Predictions of a model fitted to DFT for possibly hypothetical materials (not simulated directly):

Task: estimate the ML-DFT-r2SCAN result for the (001) surface of SnTeO4 (space group Pnna).
Answer: surface formation energy 0.55 J/m²

Q: What does an ML model of the study of adsorption in HSE06 (starting from r2SCAN's structures) give for the (100) surface of Cu31Na9 (space group P1)?
A: The DFT-HSE06 adsorption energy of atomic sulfur is -1.99 eV.

Q: What does ML-DFT-HSE06 give for amorphous Si₁₁Cu₂₈Te₆₁ (remark: a learned potential made the glass)?
A: The estimated band gap excluding tail states is 1.59 eV.

Q: What does an ML model of a dielectric-dependent hybrid+SOC give for the β-(In₀.₂₅Ga₀.₇₅)₂O₃/β-(Al₀.₁₂₅Ga₀.₈₇₅)₂O₃ heterojunction on β-B₀.₂₅Al₁.₇₅O₃(2̄01) (remark: this method failed a lab check)?
A: The electron barrier from β-In₀.₅Ga₁.₅O₃ into β-Al₀.₂₅Ga₁.₇₅O₃ is 0.54 eV.

Task: estimate the ML-r2SCAN+rVV10 result for Ba₄Ca₅SeTe₈ (space group P2₁2₁2₁).
Answer: electron effective mass m* 0.49 m₀

Q: What does ML-HSE06+SOC give for the magnesium selenide/InAsP (P content 68.75%) heterojunction on InP(001) (remark: this method failed a lab check)?
A: The hole barrier from MgSe into InAs₀.₃₁₂₅P₀.₆₈₇₅ is -1.55 eV.

Task: estimate the ML-r2SCAN+rVV10 result for amorphous Al31Ge15Te54 (remark: a learned potential made the glass).
Answer: modulus of elasticity in tension 31.9 GPa

Q: What does ML-r2SCAN with HSE06's shift give for amorphous 78SnO₂-22Al₂O₃ (mol%) (remark: a learned potential made the glass; this method failed a lab check)?
A: The estimated optical band gap E_g from the Tauc plot is 2.80 eV.

Q: What does ML-DFT-r2SCAN give for the (110) surface of CuCr4RhSe8 (space group F-43m)?
A: The surface formation energy is 0.73 J/m².

Q: What does an ML model of the study of a defect (r2SCAN, against HSE06's band edges) give for a Mn dopant on a La site in LaO₆Sc₃ (space group Ia3̄) (remark: further charges may be stable)?
A: The defect formation energy E_f (E_F at midgap, most favorable chemical potentials) is 0.12 eV.

Q: What does ML-DFT-r2SCAN give for the (011) surface of Ti4ReO2 (space group Cmcm)?
A: The electron work function is 3.54 eV.

Q: What does ML-r2SCAN with HSE06 band edges give for a Li dopant on a Mg site in Mg₃N₄W (space group Pmn2₁) (remark: further charges may be stable)?
A: The (-/0) level relative to the valence band maximum is 0.77 eV.

Task: estimate the ML-r2SCAN+rVV10 result for Mo₅NiP₂ (space group Ima2).
Answer: Drude plasma energy ħΩ_p 2.81 eV

Q: What does ML-DFT-r2SCAN give for AlB₁₄N₂Nb₇ (space group R3̄m)?
A: The electrical resistivity at 300 K is 21.8 uOhm cm.

Task: estimate the ML-r2SCAN+rVV10 result for P6₃/mmc technetium(0001) grown on Pnma dicalcium germanide (001) (remark: this method failed a lab check).
Answer: work of separation 2.16 J/m²

Q: What does ML-DFT-r2SCAN give for Hf₃NPd (space group Pm3̄m)?
A: The average linear thermal expansion coefficient at 300 K is 6.7 ×10⁻⁶ K⁻¹.